Properties predicted by machine learning for real and hypothetical materials.

Compound; Symmetry; Case; Theory; Remark; Result
Co3Ge4La4PdSi; P-4m2; -; ML-DFT (r2SCAN); -; B_0 82 GPa
Ca2O4Pd (110) surface; Cmmm; from the bulk band edges; ML-DFT (r2SCAN); -; ionization potential 2.8 eV
film of Fe3Si(111) on InSb(110); -; -; ML-r²SCAN+rVV10; this method failed a lab check; interface separation energy 2.4 J m⁻²
Pa-3 PdAs2(100) on P63/mmc BN(0001); -; -; ML-r²SCAN+rVV10; this method failed a lab check; interface separation energy 0.3 J m⁻²
Bi2CLa2Pa2; I4/mmm; -; ML-DFT (r2SCAN); -; modulus of rigidity 34 GPa
Re(0001)/single-layer GeS; -; -; ML-r²SCAN+rVV10; -; work of adhesion W_adh for rigid separation 2.7 J m⁻²
Ti2NbO5; Pc; -; ML-r²SCAN+U and HSE06; -; ε(0) 25
C4Hf2Sn3Ti6; Fm-3m; -; ML-DFT (r2SCAN); -; estimated VBM–CBM gap 0.0 eV
ScPd3(100)/ZnSnAs2(110) contact; -; -; ML-r²SCAN+rVV10 with HSE06 band edges; this method failed a lab check; electron injection barrier 0.2 eV
HfMo2O13Pb5; P-1; -; ML-hybrid DFT (HSE06); -; estimated VBM–CBM gap 3.4 eV
FH6Hf4O6Tb; C2/m; -; ML-hybrid DFT (HSE06); -; optical dielectric constant 4.7
Se4Ti (110) surface; P4/mcc; -; ML-RPBE; -; DFT (RPBE) adsorption energy for H* 0.5 eV
BiCuSe2; Pnma; -; ML-HSE06+D3; -; heat of formation -0.3 eV/atom
Ag2InO16Ru2V3; Cc; -; ML-DFT (r2SCAN); -; m_h 8 m₀
SrHBr bilayer; -; -; ML-r²SCAN+rVV10; this method failed a lab check; separation work 0.32 J m⁻²
ZrGa deposited on diamond(111); -; -; ML-DFT (r2SCAN); -; interfacial energy 3.0 J m⁻²
Al3Ca3O24SbSr9; C2/m; calculated at 300 K; ML-DFT (r2SCAN); -; lattice thermal conductivity κ_pure of isotopically pure material 1.7 W m-1 K-1
film of SrS2(001) on orthorhombic BaTiO3(010); -; -; ML-r²SCAN+rVV10; this method failed a lab check; interface separation energy 1.2 J m⁻²
BaO6SiU; P4_2/m; -; ML-r²SCAN+rVV10; -; heat of formation -3.3 eV/atom
Ce2Dy15SbIr6O40; P1; Ce and Ir on each other's sites, charge: 0; ML-DFT (r2SCAN); -; formation energy of a pair of neighbouring anti-site defects 1.4 eV
GaAs/Ge0.90625Sn0.09375 heterojunction, strained to GaAs (001); -; -; ML-HSE06 + spin-orbit coupling; this method failed a lab check; conduction-band edge of the second layer above that of the first layer -0.1 eV
HfS2(0001) grown on Ge4As2Te7(0001); -; -; ML-r²SCAN+rVV10 with HSE06 band edges; -; valence-band edge of the film above that of the substrate -1.7 eV
GeIr8; Cmmm; -; ML-DFT (r2SCAN); -; B_0 335 GPa
a-In0.6Ga0.27Al0.13O1.5; -; -; ML-r²SCAN+rVV10; a learned potential made the glass; energy of formation ΔE_f -2.0 eV/atom